Compound  Space group  Method  Remark  Estimated band gap [eV]
AcInOF4  P3m1  ML-hybrid DFT (HSE06)  -  4.83
Zn7BeMg24S32  P-43m, cubic  ML-HSEsol  -  4.08
KCaSiO4H  P21, monoclinic  ML-hybrid DFT (HSE06)  -  6.19
Sr8P5Cl  I-4  ML-hybrid DFT (HSE06)  -  2.19
CsRhF6  Immm  ML-hybrid DFT (HSE06)  -  2.26
GaRuMn3Sb5  P3m1, trigonal  ML-hybrid DFT (HSE06)  -  0.00
SrDy2O4  Fd-3m  ML-DD-RSH-CAM  4f levels left out  6.71
GeTe2O6  C2, monoclinic  ML-hybrid DFT (HSE06)  -  5.10
Bi8Ga15CoP8  C2, monoclinic  ML-hybrid DFT (HSE06)  -  0.00
PdS2  Pa-3  ML-hybrid DFT (HSE06)  -  0.00
W3Bi2O12  P42nm, tetragonal  ML-hybrid DFT (HSE06)  -  3.69
InAsO4  Cmc21, orthorhombic  ML-hybrid DFT (HSE06)  -  3.28